Estimated by a model fitted to DFT

ML-predicted DFT-HSE06 predicts that the Mn_Sn-Zn_Sn associate in alpha-stannous oxide has a binding energy (positive = bound) for (Mn_Sn–Zn_Sn)⁺ from Mn_Sn⁺ + Zn_Sn⁰ of 0.31 eV.